Machine-learning estimates, not calculations

[ML-r2SCAN] ZrO2, +2 state of Si atom at an interstitial site, monoclinic: migration barrier = 2.6 eV